Estimated by a model fitted to DFT

- m-HfO2, complex of the Nb_Hf substitutional defect and Te substituting for O at nearest-neighbour separation: estimated HSE06 binding energy associated with Nb_Hf(-1) + Te_O(-1) → Nb_Hf–Te_O(-2) 0.88 eV
- 4H-SiC (space group P63mc), B on Si's site next to interstitial Fe: ML-predicted HSE06 pair binding energy for a Fermi level at mid-gap 1.43 eV
- ZrO2, As atom at an interstitial site carrying total charge +1, tetragonal: surrogate r2SCAN migration barrier 1.41 eV
- α-Al2O3, first-neighbour pair formed by Li on the Al sublattice and Sr at a site normally held by Al: estimated HSE06 (remark: shallow levels aren't counted) E(-2/-3) − E_VBM 2.66 eV